Read every value below as a machine-learned estimate of what the stated method would give, not as a calculation or measurement. Some random noise has been added.

In the case of a single Cl interstitial and Sb occupying one O site in adjacent positions in the Ga2O3 (C2/m) lattice, the binding energy (energy released when two neutral defects form a neutral pair) from ML-HSE06 is 1.08 eV.
Within ML-HSE06, the pair binding energy (energy of the isolated neutral defects minus that of the neutral pair) for Br occupying one Se site adjacent to Cl substituting for Se in ZnSe (F-43m) comes to 0.22 eV.
With ML-HSE06, the neutral complex binding energy for F occupying one Sb site in the first coordination shell of La at a site normally held by Ga in zinc-blende GaSb is about 2.6 eV.
The pair binding energy (energy of the isolated neutral defects minus that of the neutral pair) obtained with ML-HSE06 for the Na interstitial as a nearest neighbour of Ba at a site normally held by Zr in zircon, ZrSiO4 is 5.8 eV.
[ML-HSE06] The defect binding energy (pair and separate parts all uncharged, positive means bound) for a defect pair in 4H-SiC with Co at an interstitial site next to substitutional In on the Si site is 2.3 eV.
Density functional theory with ML-HSE06 puts the binding energy (separated minus paired, all defects neutral) for the W-on-Si substitution paired with an interstitial Co atom at nearest-neighbour distance in 3C-SiC at about 2.1 eV.
Here the association energy (energy released on pairing, with all species neutral) for the Be_Ga substitutional defect in the first coordination shell of Li occupying one Ga site in In0.5Ga0.5As, with In and Ga in alternate (001) planes (the real alloy is mostly random) is given by ML-HSE06 as 0.56 eV.
For a system consisting of a single Hf adatom and an adsorbed Fe atom on neighbouring sites in monolayer MoTe2, the ML-HSE06 binding energy (separated minus paired, all defects neutral) is 0.59 eV.
We consider one As atom in place of a host Zn atom and a single Ta atom replacing Zn in adjacent positions in the zinc-blende ZnTe lattice, for which the ML-HSE06 binding energy (neutral pair relative to its separate neutral parts, positive if bound) is 1.3 eV.
Turning to the 1NN complex of S at an interstitial site with one Mg atom in place of a host Sn atom in SnO2 (P42/mnm), the ML-HSE06 neutral binding energy (referenced to the two isolated neutral defects, positive if pairing is favoured) amounts to 3.4 eV.
The ML-HSE06 functional places the pairing energy (isolated neutral defects minus neutral pair, positive if bound) for the Co-on-In substitution paired with a single Au interstitial at nearest-neighbour distance in zinc-blende InP at 0.85 eV.
The ML-HSE06 data give the neutral binding energy (referenced to the two isolated neutral defects, positive if pairing is favoured) for zinc-blende GaAs containing Si at a site normally held by As and interstitial Ti as nearest neighbours as 1.8 eV.
If you need the neutral-pair binding energy (positive when the pair is more stable than its separate neutral parts) for one Y atom in place of a host Si atom adjacent to the Pd interstitial in 3C-SiC, ML-HSE06 gives about 2.4 eV.
As for cuprite Cu2O containing interstitial Co and an interstitial Ta atom as nearest neighbours (remark: all defects neutral), the defect-pair binding energy with ML-HSE06 comes out at about 2.3 eV.
For reference, the ML-HSE06 neutral binding energy (referenced to the two isolated neutral defects, positive if pairing is favoured) for the first-neighbour pair formed by substitutional B on the Sn site and substitutional S on the O site in SnO is about 0.7 eV.
